SrLaInO4 (P2_1/c); ML-DFT-r2SCAN; static k value 21.1
cesium tetrafluoromanganate(II) (Cs2MnF4) (I4/mmm); ML-r2SCAN+U and HSE06; static k value 7.9
Ra4RuO6 (R-3c); ML-r2SCAN and HSE06; static k value 20.0
CuCoGeS4 (Imma); ML-DFT-r2SCAN; static k value 15.7
Nd2MgHfO6 (P2_1/c); ML-DFT-r2SCAN; static k value 21.4
manganese selenide (MnSe) (P6_3mc); ML-r2SCAN and HSE06; static k value 7.6
Li2Cu6Ti3GeO12 (P-1); ML-r2SCAN+U; static k value 16.7
KYTl2Se4 (I222); ML-r2SCAN and r2SCAN+rVV10; static k value 19.3